ML-r2SCAN meta-GGA predicts that triclinic Al2Ag5 [P-1, triclinic] has an estimated band gap of 0.00 eV.